formula, theory, remark, conduction offset (film less substrate) [eV]
Mg₂SiO₄(101) (Pnma) on MnPS₃(001) (C2/m), ML-r²SCAN+rVV10 with HSE06 band edges, -, 4.3
Cmce LaOS(111) on Pbam Ca2SnO4(010), ML-r²SCAN+rVV10 with HSE06 band edges, -, 0.5
Sc₂O₂S(0001) (P6₃/mmc) on Si(110) (Fd3̄m), ML-r²SCAN+rVV10 with HSE06 band edges, -, 0.2
4H SiC(112̄0) on PrBr₃(112̄0) (P6₃/m), ML-r²SCAN+rVV10 with HSE06 band edges, 4f levels left out, 0.4
KDyS₂(101̄4) (R3̄m) on AgAlTe₂(110) (I4̄2d), ML-r²SCAN+rVV10 with HSE06 band edges, 4f levels left out, -0.1
P212121 KAs(001) on Fd-3m Si(100), ML-r²SCAN+rVV10 with HSE06 band edges, -, 0.3
"ZnGa₂O₄(111) (Fd3̄m) on KHgF₃(100) (Pm3̄m), fit 4", ML-r²SCAN+rVV10 with HSE06 band edges, -, 2.0
SrTiN₂(001) (P4/nmm) on SnSe(010) (Cmcm), ML-r²SCAN+rVV10 with HSE06 band edges, -, 1.2
BaCu₂Se₂(101) (Pnma) on CaMg₂Sb₂(0001) (P3̄m1), ML-r²SCAN+rVV10 with HSE06 band edges, -, -0.1
MgMoN₂(101̄0) (P6₃/mmc) on TaON(100) (P2₁/c), ML-r²SCAN+rVV10 with HSE06 band edges, -, 1.0
Pnma MoO3(100) on Fm-3m NaCl(110), ML-r²SCAN+rVV10 with HSE06 band edges, -, -5.1
HfO₂(100) (P4₂/nmc) on Ge₄As₂Te₇(0001) (R3̄m), ML-r²SCAN+rVV10 with HSE06 band edges, -, 3.7
RbLuSe₂(0001) (R3̄m) on CaMg₂N₂(0001) (P3̄m1), ML-r²SCAN+rVV10 with HSE06 band edges, -, 1.4
KMgF₃(100) (Pm3̄m) on ZrOS(100) (P2₁3), ML-r²SCAN+rVV10 with HSE06 band edges, -, 2.0
AlInN₂(100) (Pmc2₁) [wurtzite (11-20)] on LaFeO₃(100) (Pnma), ML-r²SCAN+rVV10 with HSE06 band edges, -, -0.3
Pnma PbBr2(001) on P63/mmc MgMoN2(10-12), ML-r²SCAN+rVV10 with HSE06 band edges, -, -0.7